Formula, Space group, Functional, Mean electron mass [electron masses]
CuH19C20N15, "P-1, no. 2", ML-r2SCAN, 31